Estimated by a model fitted to DFT

Task: estimate the ML-predicted HSE06 result for a N_i-In_Zn pair in SeZn (remark: shallow levels aren't counted).
Answer: (0/+) CTL above the VBM 0.52 eV

Task: estimate the ML-HSE06 result for F on Si's site next to Te on Si's site in diamond cubic Si in Fd-3m (remark: shallow levels aren't counted).
Answer: (+/2+) CTL above the VBM 0.15 eV

Q: What does ML-predicted HSE06 give for As on O's site next to interstitial Ni in monoclinic ZrO2 in P21/c (remark: shallow levels aren't counted)?
A: The (3+/4+) CTL above the VBM is 1.79 eV.

Q: What does surrogate HSE06 give for a V_O-P_O pair in alpha-quartz O2Si (remark: shallow levels aren't counted)?
A: The (-/0) CTL above the VBM is 4.49 eV.

Task: estimate the ML-estimated HSE06 result for a K_i-C_O pair in monoclinic Ga2O3 (remark: shallow levels aren't counted).
Answer: (-/+) CTL above the VBM 3.31 eV

Q: What does ML-HSE06 give for an O_Mg-Li_Mg pair in MgO (remark: shallow levels aren't counted)?
A: The (3-/2-) CTL above the VBM is 5.27 eV.

Q: What does ML-predicted HSE06 give for an Al_B-Ag_B pair in hexagonal BN (remark: shallow levels aren't counted)?
A: The (-/0) CTL above the VBM is 2.03 eV.

Q: What does surrogate HSE06 give for a N_i-Na_Ga pair in GaN (remark: shallow levels aren't counted)?
A: The (+/2+) CTL above the VBM is 0.4 eV.